Compound; Symmetry; System; Method; Result
NbN/ZnO(0001) interface; -; -; ML-r2SCAN; energy per unit interface area -1.77 J m-2
monoclinic ZnHf2Te2O6F6; P21; -; ML-r2SCAN and r2SCAN+rVV10; static k value 11.1
tetragonal TaV2Ru3; P4/mmm; -; ML-r2SCAN; plasma energy 4.11 eV
hexagonal U2Ir3Ga; P63/mmc; (11-20)-oriented surface; ML-r2SCAN; work function 3.91 eV